We used a machine-learned model to estimate what the named method would give for every value below; these are not calculations or measurements. Some random noise has been added.

For a substitutional Sn atom at the boundary between Si(001) and a film of Be$_5$Au (remark: an idealized interface), the segregation energy per atom (most stable interface position minus a position inside the semiconductor) at the estimated r²SCAN level of theory is -0.31 eV.
The estimated HSE06 functional places the binding energy of the added interstitial for diamond-cubic Ge containing the vanadium interstitial attached to a vacancy decorated with four In on adjacent substitutional sites (remark: all defects neutral) at 1.80 eV.
Entry for Tl(0001) deposited over 0.92 ML of S on OsB$_2$(110) (remark: this method has passed no lab check, and failed one on pairs that react): estimated r2SCAN+rVV10 interfacial work of separation (both surfaces relaxed, impurity retained by the one that binds it more strongly) = 0.9 J/m^2.
Estimated r²SCAN predicts the relaxed work of adhesion for the Sn(100)/W-ended WC(0001) boundary decorated with an amount of O equivalent to 0.85 ML (remark: not checked against measurements) to be about 0.16 J/m^2.
Question: For the Ge_Si substitutional defect at the Si(110) face beneath a layer of VNi$_3$ (remark: an idealized interface), what is the segregation energy in estimated r²SCAN? Answer: about 0.0 eV.
With the estimated r²SCAN functional, the segregation energy per dopant atom for the Al_Si substitutional defect at the Si(001) face beneath a layer of ScNi (remark: an idealized interface) works out to -1.41 eV.
The estimated r²SCAN relaxed work of separation (impurity left on the energetically preferred surface) for the Au(111)/ReO$_3$(110) interface after the addition of H impurities at 1.0e15 cm⁻² (remark: not checked against measurements) is about 0.1 J/m^2.
Our estimated HSE06 estimate of the binding energy for neutral defects (energy cost of separating the pair) for Li at a substitutional site next to a Pt interstitial defect in diamond-cubic germanium (Fd-3m, #227) is 3.03 eV.
For the vacancy-dopant cluster S3PV in germanium (Ge), we find the estimated HSE06 total binding energy (energy released on assembling the neutral cluster from isolated neutral defects) to be 8.2 eV.
Estimated r2SCAN+rVV10 | AlN(11-20) covered first with Mg at a coverage of 0.86 ML and then with Sb(0001) (remark: this method failed its lab check) | work of adhesion (energy per area to part the interface into relaxed surfaces, leaving the impurity where the energy is lower) | about 1.1 J/m^2
The estimated HSE06 result for the pairing energy (isolated neutral defects minus neutral pair, positive if bound) of the Se monovacancy directly beside the Ta_Mo substitutional defect in ML MoSe$_2$ is about 1.2 eV.
Note on Cr on SiGe(001) with Zn on the Si sublattice at the interface (remark: an idealized interface): segregation energy per atom (most stable interface position minus a position inside the semiconductor) with estimated r²SCAN is -0.82 eV.
